Estimated by a model fitted to DFT

Formula	Functional	Remark	Result
Fm-3m VH2(111) on P-3m1 PtTe2(0001)	ML-r²SCAN+rVV10	-	work per unit area to separate the interface into two free surfaces 0.9 J/m2
tetragonal copper(I) sulfide (100) on a cubic aluminum phosphide (110) substrate	ML-r²SCAN+rVV10	-	work per unit area to separate the interface into two free surfaces 0.9 J/m2
Imm2 Cu2GeTe3(121) on Fd-3m ZrMo2(111)	ML-r²SCAN+rVV10	-	work per unit area to separate the interface into two free surfaces 3.3 J/m2
NiAl(110) on Mo2N(100) (anti-anatase structure)	ML-r²SCAN+rVV10	this method has passed no lab check, and failed one on pairs that react	reversible work per unit area to separate the interface into two free surfaces 3 J/m2